A fitted model's guesses (not simulated directly).

Within ML-r2SCAN meta-GGA, the (131) surface plane of O32Sn8TiZr7 (No. 69) is found to have a surface energy per unit area of 1.33 J m-2.

Within ML-r2SCAN+rVV10 with HSE06 band edges, Al on Be's site in MgBeSe2 (I-42d) (in the growth that favours it most) (remark: further charges may be stable) is found to have an E_form (EF at midgap) of -0.18 eV.

amorphous Y95Sc5 oxynitride with 50% N was studied in ML-r2SCAN+rVV10 (remark: a learned potential made the glass), where its formation energy relative to the pure elements equals -2.62 eV/atom.

O5Si2Tl2 (No. 155) was studied in ML-r2SCAN meta-GGA, where its compression modulus equals 32.4 GPa.